Approximate values from a learned model for possibly hypothetical materials.

film of copper(II) sulfide on InGaP2(001) by ML-r2SCAN -> areal energy density of the interface 0.23 J m⁻²
film of VCoSi on AlGaN2(10-10) by ML-r2SCAN -> areal energy density of the interface 2.59 J m⁻²
film of NbIr on c-BN(110) by ML-r2SCAN -> areal energy density of the interface 3.76 J m⁻²
film of hafnium disilicide on F-terminated diamond(111) by ML-r2SCAN -> areal energy density of the interface -4.22 J m⁻²
Hf3Si2 on β-Ga2O3(100) by ML-r2SCAN -> areal energy density of the interface -2.25 J m⁻²
film of hafnium monosilicide on gallium nitride (0001) by ML-r2SCAN -> areal energy density of the interface 0.38 J m⁻²
film of PtTe on Cd2SeTe(001) by ML-r2SCAN -> areal energy density of the interface 0.59 J m⁻²
film of YZn on β-Ga2O3(001) by ML-r2SCAN -> areal energy density of the interface -4.21 J m⁻²
film of ditantalum silicide on F-terminated diamond(111) by ML-r2SCAN -> areal energy density of the interface -2.91 J m⁻²
film of Hf5Si3 on silicon(111), with Ir segregated at the interface by ML-r2SCAN -> areal energy density of the interface 0.36 J m⁻²
AuCu on Si(111) by ML-r2SCAN -> areal energy density of the interface 0.56 J m⁻²
NbNi3 on AlP(001) by ML-r2SCAN -> areal energy density of the interface 0.85 J m⁻²
film of ScGa2 on zinc oxide (000-1) by ML-r2SCAN -> areal energy density of the interface -2.88 J m⁻²
Ag3Sn on GaAs(110) by ML-r2SCAN -> areal energy density of the interface 0.73 J m⁻²
film of yttrium dihydride on β-Ga2O3(001) by ML-r2SCAN -> areal energy density of the interface -3.31 J m⁻²
film of ditungsten boride on diamond(111) by ML-r2SCAN -> areal energy density of the interface 3.96 J m⁻²
film of LaRu2 on InGaP2(001) by ML-r2SCAN -> areal energy density of the interface -1.86 J m⁻²
CaSi on InAlAs2(110) by ML-r2SCAN -> areal energy density of the interface -0.45 J m⁻²
film of palladium on zinc oxide (10-10) by ML-r2SCAN -> areal energy density of the interface 1.47 J m⁻²
film of platinum silicide on aluminum phosphide (001) by ML-r2SCAN -> areal energy density of the interface 0.74 J m⁻²
film of PtSn4 on SiGe(100) by ML-r2SCAN -> areal energy density of the interface 0.67 J m⁻²
film of NbPd3 on O-terminated diamond(100) by ML-r2SCAN -> areal energy density of the interface -1.63 J m⁻²
film of tungsten carbide on SiGe(100) by ML-r2SCAN -> areal energy density of the interface 2.56 J m⁻²
film of Ca2In on H-terminated diamond(100) by ML-r2SCAN -> areal energy density of the interface 0.79 J m⁻²